Q: What does ML-r2SCAN give for Cr<sub>3</sub>NaS<sub>5</sub> in C2/m?
A: The mean electron effective mass is 2.31 electron masses.

Task: estimate the ML-r2SCAN result for Eu<sub>12</sub>Mg<sub>8</sub>ScSb<sub>2</sub>Pt<sub>6</sub> in P2<sub>1</sub>/m.
Answer: predicted band gap 0.00 eV

Q: What does ML-r2SCAN give for Sn<sub>15</sub>Ga<sub>9</sub>Mn<sub>2</sub>Sc<sub>6</sub> in P6<sub>3</sub>mc?
A: The formation energy is -0.24 eV per atom.

Task: estimate the ML-r2SCAN+rVV10 result for CuPd(110) on Mg-ended KMgF3(001) (cubic perovskite structure) (remark: this method failed a lab check).
Answer: work of separation 0.60 J/m²

Q: What does ML-r2SCAN+rVV10 give for a-Si<sub>0.73</sub>Li<sub>0.27</sub>O<sub>1.595</sub> (remark: a learned potential made the glass)?
A: The density is 2.29 g/cm³.

Task: estimate the ML-HSE06 result for WTiZn<sub>2</sub>O<sub>6</sub> in P-4m2.
Answer: predicted band gap 1.11 eV

Q: What does ML-r2SCAN+rVV10 with HSE06 band edges give for Pm-3m AuZn(110) on Cmc21 Cs2S3(110) (remark: this method failed a lab check)?
A: The electron barrier is 1.56 eV.

Q: What does ML-r2SCAN+rVV10 give for ScAgGeS<sub>3</sub> in Cmcm?
A: The mean lattice thermal conductivity with one isotope of each element at 300 K by the Boltzmann equation in r2SCAN is 1.40 W/(m K).

Q: What does ML-r2SCAN+rVV10 give for C<sub>5</sub>H<sub>3</sub>F<sub>2</sub>HgI<sub>2</sub>N in C2/c?
A: The mean electron effective mass is 1.71 electron masses.

Q: What does ML-r2SCAN give for a neutral Ni vacancy defect in Al<sub>3</sub>Ag<sub>8</sub>Ni<sub>3</sub> in C2/m (Ni-rich)?
A: The formation energy is 0.76 eV.

Q: What does ML-r2SCAN+rVV10 give for amorphous Ge65Te35 (remark: a learned potential made the glass)?
A: The Young's modulus is 42.7 GPa.

Task: estimate the ML-r2SCAN, quasi-harmonic to first order result for ordered Zr<sub>0.75</sub>Ti<sub>0.25</sub>Zn in P4/mmm.
Answer: mean linear thermal expansion at 300 K by r2SCAN 9.8 10⁻⁶/K